Learned estimates of DFT results for known or invented materials (not calculations).

[ML-r2SCAN+rVV10] rhombohedral Li2Pb3Br8 in #166, (02-21)-oriented surface: surface energy per unit area = 0.22 J/m2
[ML-r2SCAN+rVV10 with HSE06 band edges] Ta2O5 (100) [C2/c]/AgGaS2 (110) [I-42d] junction: valence-band offset (film minus the substrate) = -2.58 eV
[ML-r2SCAN+rVV10] CrB4 (101) [Pnnm] grown on Ga2AsP (001) [P-4m2] [zincblende (100)] (remark: this method failed a lab check): work of separation = 1.62 J/m2
[ML-DFT-r2SCAN] crystalline NbC on amorphous HfO2 (remark: a learned potential made the glass; this method failed a lab check): effective gate work function φ_m,eff = 4.10 eV
[ML-DFT-r2SCAN] monoclinic Y2PtSr in #11: bare plasma frequency ω_pl = 2.16 eV
[ML-DFT-HSE06] Si0.56Al0.44O1.6N0.12 glass (remark: a learned potential made the glass): estimated electronic gap counting tail states = 5.02 eV
[ML-DFT-r2SCAN] Fe2Pd3CuAg6 in Immm, (100) surface: work function Φ = 4.48 eV
[ML-DFT-r2SCAN] crystalline WAlN2 on amorphous ZrO2 with 4.5 O/nm² between them (remark: a learned potential made the glass): unrelaxed work of separation = 5.24 J/m2
[ML-r2SCAN with hybrid band edges] Si0.8Sr0.2O1.31N0.33 on a 4H-SiC substrate (remark: a learned potential made the glass; this method failed a lab check): ΔE_c (insulator relative to the semiconductor) = 2.17 eV
[ML-DFT-r2SCAN] orthorhombic Si4In2AsN in #44: bulk modulus K = 80 GPa
[ML-DFT-r2SCAN] CsCdGaF6 in Imma: electron effective mass m* = 0.52 m₀
[ML-r2SCAN+rVV10] TiSe2 contact to 1L-SnSe: unrelaxed work of separation W_sep = 0.38 J/m2
[ML-DFT-r2SCAN] monoclinic YLa8Co4 in #12: bare plasma frequency ω_pl = 2.21 eV
[ML-r2SCAN+rVV10] La2Ru2Al in C2/c, (010) surface: work function Φ = 3.09 eV
[ML-HSE06 + spin-orbit coupling] Al0.3125Ga0.6875Sb/In0.5625Al0.1875Ga0.25As on InP(001) (remark: this method failed a lab check): conduction-band offset (second layer minus the first layer) = -0.78 eV
[ML-DFT-r2SCAN] film of crystalline Nb3Al on ZrO2 (remark: a learned potential made the glass; this method failed a lab check): effective gate work function φ_m,eff = 3.71 eV